Rough figures, taken from calculations and perturbed at random

When P on Si's site next to Si on Hf's site in HfSiO4 (I41/amd) is calculated with approximate HSE06, the binding energy for all-neutral constituents is 2.55 eV.

We ran approximate HSE06 on Hf replacing an Al atom next to a vacant Al site in w-AlN (remark: v_Al can rearrange into a lower defect) and found that its charge-neutral pair binding energy is 4.08 eV.

We ran approximate HSE06 on F substituting for C paired with a P atom occupying a Si site in 4H-SiC and found that its pair binding energy (F_C(+1) + P_Si(+1) → F_C–P_Si(+2)) is 0.48 eV.

We ran approximate HSE06 on Ti on the Si site paired with a H interstitial in beta-Si3N4 (P63/m) (remark: some electrons of Ti_Si–H_i(-3) may be the host's own) and found that its equilibrium binding energy at the conduction band's bottom is -0.25 eV.

When one N atom in place of a host O atom and Si occupying one Sc site side by side in cubic Sc2O3 (Ia-3) is calculated with approximate HSE06, the binding energy of the +5 complex is 0.66 eV.

When a single Lu atom replacing Hf immediately neighbouring S on the O sublattice in monoclinic HfO2 is calculated with approximate HSE06 (remark: a level of Lu_Hf–S_O may be missing), the binding energy (attraction positive) for Lu_Hf(-1) + S_O(0) → Lu_Hf–S_O(-1) is 0.07 eV.

When a complex of F in place of one O atom and a Ge atom occupying a Si site in alpha-quartz SiO2 is calculated with approximate HSE06 (remark: the host may rearrange around F_O(0)), the charge-conserving binding energy for F_O(0) + Ge_Si(0) → F_O–Ge_Si(0) is 1.74 eV.

We ran approximate HSE06 on zinc replacing a silicon atom beside a carbon atom occupying a silicon site in diamond cubic Si (Fd-3m) and found that its binding energy of the neutral pair is 1.06 eV.

We ran approximate HSE06 on a single N atom replacing O next to a vacancy left by a missing Al atom in rhombohedral LaAlO3 and found that its binding energy of the pair in charge state +1 is 5.1 eV.

When a single N atom replacing O and P substituting for Si on neighbouring sites in zircon, ZrSiO4 is calculated with approximate HSE06 (remark: the host may rearrange around N_O–P_Si(+3)), the energy gain upon N_O(+2) + P_Si(+1) → N_O–P_Si(+3) is -0.9 eV.

We ran approximate HSE06 on a complex of magnesium replacing a boron atom and a vacancy on the boron site in cubic BN (remark: Mg_B–v_B can rearrange into a lower defect) and found that its association energy for Mg_B(-1) + v_B(-2) → Mg_B–v_B(-3) is 0.15 eV.

We ran approximate HSE06 on a single Li atom replacing Ga in the first coordination shell of the Li_Ga substitutional defect in beta-Ga2O3 (C2/m) (remark: the host may rearrange around Li_Ga–Li_Ga(+1)) and found that its binding energy (attraction positive) for Li_Ga(0) + Li_Ga(+1) → Li_Ga–Li_Ga(+1) is 1.89 eV.

When the Sn_In-W_In complex in bixbyite In2O3 (Ia-3) is calculated with approximate HSE06, the complex binding energy with E_F at the host's own trapped hole's level is -0.83 eV.

We ran approximate HSE06 on carbon substituting for oxygen paired with substitutional yttrium on the hafnium sublattice in Hf0.5Zr0.5O2 in hafnia's polar orthorhombic form, with Hf and Zr in alternate (001) planes and found that its reaction energy gain for C_O(+2) + Y_Hf(-1) → C_O–Y_Hf(+1) is 0.75 eV.

When the Li_Be-V_Be complex in bromellite (BeO) is calculated with approximate HSE06 (remark: Li_Be–v_Be can rearrange into a lower defect), the energy lowering upon pairing, Li_Be(-1) + v_Be(-1) → Li_Be–v_Be(-2) is -0.15 eV.

We ran approximate HSE06 on silver on the cadmium site next to substitutional arsenic on the tellurium sublattice in cubic CdTe (remark: the host may rearrange around As_Te(+1)) and found that its Fermi-level-dependent binding energy at the valence band's top is 0.95 eV.

We ran approximate HSE06 on the Cd_Ga-In_Ga complex in wurtzite GaN (P63mc) and found that its binding energy (positive if they attract) (Cd_Ga(-1) + In_Ga(0) → Cd_Ga–In_Ga(-1)) is -0.41 eV.

We ran approximate HSE06 on the Si_Ga-F_i pair in crystalline InGaZnO4, with Ga and Zn ordered in rows (remark: Si_Ga–F_i can rearrange into a lower defect; F_i can rearrange into a lower defect) and found that its binding energy (positive if they attract) (Si_Ga(+1) + F_i(0) → Si_Ga–F_i(+1)) is 0.16 eV.

When one O atom in place of a host P atom and the Cd-on-Ga substitution on neighbouring sites in zinc-blende GaP (F-43m) is calculated with approximate HSE06, the neutral complex dissociation energy is 2.23 eV.

We ran approximate HSE06 on a single C atom replacing Al next to La substituting for Al in corundum (Al2O3) and found that its binding energy (attraction positive) for C_Al(+1) + La_Al(0) → C_Al–La_Al(+1) is 0.66 eV.

When the O_S-Ti_Mo pair in molybdenite (MoS2) (P63/mmc) is calculated with approximate HSE06, the binding energy of the complex formed via O_S(0) + Ti_Mo(-2) → O_S–Ti_Mo(-2) is 0 eV.

When a nearest-neighbor pair of a missing oxygen atom and aluminum in place of one tin atom in rutile SnO2 (P42/mnm) is calculated with approximate HSE06, the binding energy (Fermi level at the conduction band's bottom) is 0.59 eV.

When the Zr-on-La substitution as a nearest neighbour of the Y-on-La substitution in hexagonal La2O3 is calculated with approximate HSE06, the energy lowering upon pairing, Y_La(0) + Zr_La(+1) → Y_La–Zr_La(+1) is 0.18 eV.

When Ga on Mg's site next to Na on Mg's site in rock-salt MgO is calculated with approximate HSE06, the pair binding energy (Ga_Mg(-1) + Na_Mg(-1) → Ga_Mg–Na_Mg(-2)) is -0.02 eV.